Rh$_2$Sn/BAs(001) interface; ML-r2SCAN; specific interfacial energy 0.64 J/m2
TiAl$_3$/GaAs(110) interface; ML-r2SCAN; specific interfacial energy 1.01 J/m2
ScPt on 4H-SiC(000-1); ML-r2SCAN; specific interfacial energy 1.55 J/m2
TiB$_2$/Si(111) interface, with Mo segregation; ML-r2SCAN; specific interfacial energy 1.67 J/m2
PdTe$_2$/3C-SiC(110) interface; ML-r2SCAN; specific interfacial energy 1.88 J/m2
Ti/3C-SiC(110) interface; ML-r2SCAN; specific interfacial energy 0.04 J/m2
TiRe on GaSb(110); ML-r2SCAN; specific interfacial energy 0.46 J/m2
NbNi3 on InAlAs2(001); ML-r2SCAN; specific interfacial energy 0.92 J/m2
Bi/AlGaAs$_2$(001) interface; ML-r2SCAN; specific interfacial energy 0.70 J/m2
VB$_2$/GaP(110) interface; ML-r2SCAN; specific interfacial energy 1.53 J/m2
MoNi$_4$/ZnTe(001) interface; ML-r2SCAN; specific interfacial energy 1.23 J/m2
ScB$_{12}$/Ge(001) interface; ML-r2SCAN; specific interfacial energy 1.52 J/m2
HfSn/Ge(111) interface; ML-r2SCAN; specific interfacial energy 0.23 J/m2
ReO3 on AlSb(110); ML-r2SCAN; specific interfacial energy -3.59 J/m2
YPt3 on InAs(001); ML-r2SCAN; specific interfacial energy 0.36 J/m2
Ti$_5$Ge$_3$/N-terminated diamond(110) interface; ML-r2SCAN; specific interfacial energy 4.58 J/m2
Hf2Si on CdTe(001); ML-r2SCAN; specific interfacial energy 0.66 J/m2
Sc3CoC4 on InP(001); ML-r2SCAN; specific interfacial energy -0.43 J/m2
Co$_2$Si/Si(110) interface, with S segregation; ML-r2SCAN; specific interfacial energy 0.52 J/m2
ZrGe/β-Ga$_2$O$_3$(100) interface; ML-r2SCAN; specific interfacial energy -2.39 J/m2
Fe$_3$Si/Si(001) interface, with Al segregation; ML-r2SCAN; specific interfacial energy 2.01 J/m2
Zr$_3$Ir/6H-SiC(0001) interface; ML-r2SCAN; specific interfacial energy 0.65 J/m2
Hf2Pd on H-terminated diamond(111); ML-r2SCAN; specific interfacial energy 0.64 J/m2
FeB$_4$/O-terminated diamond(110) interface; ML-r2SCAN; specific interfacial energy -1.46 J/m2